Calculated results with some random noise added

A complex of a silicon atom occupying a hafnium lattice site and a lanthanum atom occupying a hafnium lattice site in orthorhombic HfO2 (hafnium oxide) (Pca2_1, #29) was studied in approximate HSE06 hybrid DFT (remark: the host may rearrange around La_Hf–Si_Hf(+1); the host may rearrange around La_Hf–Si_Hf(+2)), where its (+2/+1) double donor level above the valence band equals -0.04 eV.
Within approximate HSE06 hybrid DFT, Mg on Si's site next to Mg on Si's site in beta-Si3N4 (P63/m) is found to have a (-2/-3) triple acceptor level above the valence band of 2.29 eV.